PtNi<sub>3</sub>V<sub>3</sub>ZrTb<sub>2</sub> [P4/mmm] was studied in ML-r2SCAN, where its hyperbolic spectral bandwidth Δ(ħω) equals 0.000 eV.
Within ML-r2SCAN, Ba2Mg6Al4Fe4Co [P-62m] is found to have a hyperbolic spectral bandwidth Δ(ħω) of 0.000 eV.
CuSn<sub>6</sub>Ta [P4/mmm] was studied in ML-r2SCAN, where its hyperbolic spectral bandwidth Δ(ħω) equals 0.000 eV.
Co<sub>8</sub>Zn<sub>6</sub>Mn<sub>2</sub>CaBa<sub>3</sub> [P4/mmm] was studied in ML-r2SCAN, where its hyperbolic spectral bandwidth Δ(ħω) equals 0.000 eV.
Al<sub>2</sub>Mg<sub>9</sub>Sr [I4<sub>1</sub>/amd] was studied in ML-r2SCAN, where its hyperbolic spectral bandwidth Δ(ħω) equals 0.000 eV.
Ti5Ru6Sn [Immm] was studied in ML-r2SCAN, where its hyperbolic spectral bandwidth Δ(ħω) equals 0.000 eV.
Within ML-r2SCAN, Hf<sub>3</sub>Ni<sub>4</sub>La<sub>2</sub> [I-4m2] is found to have a hyperbolic spectral bandwidth Δ(ħω) of 0.000 eV.
Within ML-r2SCAN, AgGd<sub>2</sub>Mg [P1] is found to have a hyperbolic spectral bandwidth Δ(ħω) of 0.000 eV.
Zn<sub>2</sub>Ag<sub>3</sub>Cu<sub>3</sub> [Amm2] was studied in ML-r2SCAN, where its hyperbolic spectral bandwidth Δ(ħω) equals 0.000 eV.
Pt<sub>3</sub>ScZr<sub>2</sub>Si<sub>4</sub> [P-4m2] was studied in ML-r2SCAN, where its hyperbolic spectral bandwidth Δ(ħω) equals 0.000 eV.
TiW<sub>2</sub>B<sub>2</sub> [P4/mbm] was studied in ML-r2SCAN, where its hyperbolic spectral bandwidth Δ(ħω) equals 0.000 eV.
Within ML-r2SCAN, Cu<sub>2</sub>Ce<sub>3</sub>Sc<sub>3</sub> [Cmcm] is found to have a hyperbolic spectral bandwidth Δ(ħω) of 0.000 eV.
Within ML-r2SCAN, Ir<sub>2</sub>Zr<sub>4</sub>HfY<sub>3</sub> [C2/m] is found to have a hyperbolic spectral bandwidth Δ(ħω) of 0.000 eV.
Mn<sub>5</sub>Nb<sub>2</sub>Ti<sub>3</sub> [R-3m] was studied in ML-r2SCAN, where its hyperbolic spectral bandwidth Δ(ħω) equals 0.000 eV.
Within ML-r2SCAN, Al<sub>4</sub>HgSrSi<sub>2</sub> [P4/mmm] is found to have a hyperbolic spectral bandwidth Δ(ħω) of 0.000 eV.
Within ML-r2SCAN, Ir<sub>3</sub>NiTe<sub>3</sub> [R-3] is found to have a hyperbolic spectral bandwidth Δ(ħω) of 0.000 eV.
In<sub>2</sub>AuPdSr [P4/nmm] was studied in ML-r2SCAN, where its hyperbolic spectral bandwidth Δ(ħω) equals 0.000 eV.
Within ML-r2SCAN, NiY<sub>5</sub>Te<sub>4</sub> [I222] is found to have a hyperbolic spectral bandwidth Δ(ħω) of 0.000 eV.
Co<sub>2</sub>AlLa [R-3m] was studied in ML-r2SCAN, where its hyperbolic spectral bandwidth Δ(ħω) equals 0.000 eV.
Nb<sub>4</sub>Ti<sub>3</sub>Zr<sub>11</sub>B<sub>22</sub> [Immm] was studied in ML-r2SCAN, where its hyperbolic spectral bandwidth Δ(ħω) equals 0.000 eV.
Pt<sub>3</sub>Ir<sub>5</sub>Ga<sub>9</sub>Ti<sub>7</sub> [I222] was studied in ML-r2SCAN, where its hyperbolic spectral bandwidth Δ(ħω) equals 0.000 eV.
Within ML-r2SCAN, Rh<sub>2</sub>Ca<sub>2</sub>F [P-6m2] is found to have a hyperbolic spectral bandwidth Δ(ħω) of 0.764 eV.
IrMgYAs<sub>2</sub> [C2/m] was studied in ML-r2SCAN, where its hyperbolic spectral bandwidth Δ(ħω) equals 0.000 eV.
Within ML-r2SCAN, Ga₃CoCe [I4mm] is found to have a hyperbolic spectral bandwidth Δ(ħω) of 0.000 eV.
Within ML-r2SCAN, Sc<sub>2</sub>SiNi<sub>3</sub> [Cmmm] is found to have a hyperbolic spectral bandwidth Δ(ħω) of 0.000 eV.
Within ML-r2SCAN, Sn<sub>2</sub>InIr [Cmcm] is found to have a hyperbolic spectral bandwidth Δ(ħω) of 0.000 eV.
Ni<sub>2</sub>Pt<sub>9</sub>Ta [P4/mmm] was studied in ML-r2SCAN, where its hyperbolic spectral bandwidth Δ(ħω) equals 0.000 eV.
ScMn3Si [Cmcm] was studied in ML-r2SCAN, where its hyperbolic spectral bandwidth Δ(ħω) equals 0.000 eV.
La<sub>3</sub>TiV<sub>8</sub>P<sub>4</sub>Rh<sub>7</sub> [P-62m] was studied in ML-r2SCAN, where its hyperbolic spectral bandwidth Δ(ħω) equals 0.000 eV.
Within ML-r2SCAN, ScAu4Mg [Cmcm] is found to have a hyperbolic spectral bandwidth Δ(ħω) of 0.000 eV.
Within ML-r2SCAN, Ta2GeC [P63/mmc] is found to have a hyperbolic spectral bandwidth Δ(ħω) of 0.000 eV.
In<sub>4</sub>Au<sub>2</sub>Ca<sub>3</sub> [C2/m] was studied in ML-r2SCAN, where its hyperbolic spectral bandwidth Δ(ħω) equals 0.000 eV.